KSbTe<sub>2</sub> (R-3m, rhombohedral) / ML-r2SCAN+rVV10 shifted to the HSE06 gap / direct optical absorption coefficient α at λ = 589 nm: 17.4 per μm
Sr2Ca3MgGe3AsN7 (P-1) / ML-r2SCAN+rVV10 shifted to the HSE06 gap / direct optical absorption coefficient α at λ = 589 nm: 0.0 per μm
Li<sub>2</sub>SrO<sub>2</sub> (P2<sub>1</sub>/c, monoclinic) / ML-r2SCAN shifted to the HSE06 gap / direct optical absorption coefficient α at λ = 589 nm: 0.0 per μm
CoAs<sub>2</sub>Te<sub>2</sub>O<sub>10</sub> (P-1, triclinic) / ML-r2SCAN+U shifted to the HSE06 gap / direct optical absorption coefficient α at λ = 589 nm: 0.0 per μm
Rb<sub>3</sub>GdAc<sub>2</sub>Se<sub>6</sub> (C2/m, monoclinic) / ML-r2SCAN shifted to the HSE06 gap with spin–orbit coupling / direct optical absorption coefficient α at λ = 589 nm: 0.0 per μm
In2GaCoSe6 (C2/c) / ML-r2SCAN+rVV10 shifted to the HSE06 gap / direct optical absorption coefficient α at λ = 589 nm: 23.0 per μm
Gd<sub>2</sub>W<sub>4</sub>O<sub>15</sub> (P-1, triclinic) / ML-r2SCAN shifted to the HSE06 gap / direct optical absorption coefficient α at λ = 589 nm: 0.0 per μm
Sr<sub>3</sub>MoSO<sub>9</sub> (Cmcm, orthorhombic) / ML-r2SCAN shifted to the HSE06 gap / direct optical absorption coefficient α at λ = 589 nm: 0.0 per μm
C<sub>6</sub>HCl<sub>4</sub>NO<sub>2</sub> (Pc, monoclinic) / ML-r2SCAN+rVV10 shifted to the HSE06 gap / direct optical absorption coefficient α at λ = 589 nm: 0.0 per μm
La<sub>3</sub>CoAlS<sub>7</sub> (P6<sub>3</sub>, hexagonal) / ML-r2SCAN shifted to the HSE06 gap / direct optical absorption coefficient α at λ = 589 nm: 0.0 per μm
Rb<sub>6</sub>La<sub>6</sub>Zn<sub>3</sub>Mo<sub>2</sub>S<sub>18</sub> (R3m, rhombohedral) / ML-r2SCAN+rVV10 shifted to the HSE06 gap / direct optical absorption coefficient α at λ = 589 nm: 0.6 per μm
La3Li6RbCs2I18 (Pmm2) / ML-r2SCAN+rVV10 shifted to the HSE06 gap / direct optical absorption coefficient α at λ = 589 nm: 0.0 per μm
InSiCl<sub>7</sub> (P1, triclinic) / ML-r2SCAN+rVV10 shifted to the HSE06 gap / direct optical absorption coefficient α at λ = 589 nm: 0.0 per μm
Rb<sub>4</sub>SeS (P4/mmm, tetragonal) / ML-r2SCAN+rVV10 shifted to the HSE06 gap / direct optical absorption coefficient α at λ = 589 nm: 0.0 per μm
RaCo(PO<sub>4</sub>)F (P2<sub>1</sub>2<sub>1</sub>2<sub>1</sub>, orthorhombic) / ML-r2SCAN+U shifted to the HSE06 gap / direct optical absorption coefficient α at λ = 589 nm: 0.0 per μm
Hf<sub>4</sub>H<sub>11</sub>NO<sub>3</sub>Te (P-1, triclinic) / ML-r2SCAN+rVV10 shifted to the HSE06 gap / direct optical absorption coefficient α at λ = 589 nm: 0.0 per μm
Ba<sub>4</sub>SeMn<sub>3</sub>O<sub>12</sub> (R-3m, rhombohedral) / ML-r2SCAN+U shifted to the HSE06 gap / direct optical absorption coefficient α at λ = 589 nm: 0.0 per μm
PdMgS<sub>3</sub> (C2/m, monoclinic) / ML-r2SCAN+rVV10 shifted to the HSE06 gap / direct optical absorption coefficient α at λ = 589 nm: 23.7 per μm
K<sub>2</sub>Co(CO<sub>3</sub>)(PO<sub>4</sub>) (P2<sub>1</sub>/m, monoclinic) / ML-r2SCAN+U shifted to the HSE06 gap / direct optical absorption coefficient α at λ = 589 nm: 0.0 per μm
PdVF<sub>6</sub> (P-1, triclinic) / ML-r2SCAN+U shifted to the HSE06 gap / direct optical absorption coefficient α at λ = 589 nm: 0.0 per μm
RbZnBiAs2O8 (P2/m) / ML-r2SCAN shifted to the HSE06 gap / direct optical absorption coefficient α at λ = 589 nm: 0.0 per μm
Mn2ScYO6 (R3) / ML-r2SCAN+U shifted to the HSE06 gap / direct optical absorption coefficient α at λ = 589 nm: 27.5 per μm
AgVO<sub>2</sub>F<sub>2</sub> (P2<sub>1</sub>/c, monoclinic) / ML-r2SCAN shifted to the HSE06 gap / direct optical absorption coefficient α at λ = 589 nm: 0.0 per μm
GaZrTaSe<sub>6</sub> (P4<sub>2</sub>nm, tetragonal) / ML-r2SCAN shifted to the HSE06 gap / direct optical absorption coefficient α at λ = 589 nm: 16.0 per μm